Machine-learning estimates, not calculations

Crystal & Space group & Case & Functional & Remark & Result \\
\hline
4H-silicon carbide & - & pair made of substitutional Ti on the C site and substitutional Al on the Si site (Ti$_{C}$–Al$_{Si}$) & ML-predicted hybrid DFT (HSE06) & shallow levels aren't counted & E(+/0) - E$_{VBM}$ 1.01 eV \\
theta-Al2O3 & C2/m & La on Al's site next to La on Al's site & surrogate hybrid DFT (HSE06) & - & association energy for (La$_{Al}$–La$_{Al}$)$^{2+}$ formed from La$_{Al}^{+}$ + La$_{Al}^{+}$ (> 0 is attractive) 0.09 eV \\
diamond cubic Si & Fd-3m & Pd on Si's site next to interstitial Cu & surrogate hybrid DFT (HSE06) & - & association energy for neutral defects (> 0 is attractive) 1.05 eV \\
C54 titanium disilicide & Fddd & diffusion of the N$_{Si}$-V$_{Si}$ complex & estimated DFT (r2SCAN) & - & migration barrier 1.2 eV \\
antiferrodistortive strontium titanate & - & pair made of N in an interstitial position and substitutional N on the O site (N$_{i}$–N$_{O}$) & ML-hybrid DFT (HSE06) & - & association energy for (N$_{O}$–N$_{i}$)$^{-}$ formed from N$_{O}^{-}$ + N$_{i}^{0}$ (> 0 is attractive) 0.21 eV \\
monoclinic ZrO2 & P21/c & F on O's site next to Se on O's site & ML-estimated hybrid DFT (HSE06) & shallow levels aren't counted & E$_{CBM}$ - E(0/-) 0.1 eV \\
polar orthorhombic hafnium oxide & Pca2$_1$ & pair made of Fe in an interstitial position and substitutional Y on the Hf site (Fe$_{i}$–Y$_{Hf}$) & ML-hybrid DFT (HSE06) & shallow levels aren't counted & E(2+/+) - E$_{VBM}$ 2.06 eV \\
h-boron nitride & - & pair made of substitutional Y on the B site and substitutional Nb on the B site (Y$_{B}$–Nb$_{B}$) & ML-predicted hybrid DFT (HSE06) & - & association energy for (Nb$_{B}$–Y$_{B}$)$^{+}$ formed from Nb$_{B}^{+}$ + Y$_{B}^{0}$ (> 0 is attractive) 0.96 eV \\
rutile TiO2 & P42/mnm & vacancy of Ti next to interstitial Mn & ML-hybrid DFT (HSE06) & shallow levels aren't counted & E(3+/0) - E$_{VBM}$ 0.8 eV \\
zinc-blende GaP & F-43m & Cu on Ga's site next to Mo on Ga's site & ML-hybrid DFT (HSE06) & shallow levels aren't counted & E(0/-) - E$_{VBM}$ 0.9 eV \\
rhombohedral lithium tantalate & R3c & interstitial Au diffusion, q=+3 & ML-predicted DFT (r2SCAN) & - & migration barrier 2.15 eV \\
β-gallium oxide & C2/m & interstitial Sn diffusion, q=0 & estimated hybrid DFT (HSE06) & - & migration barrier 0.61 eV \\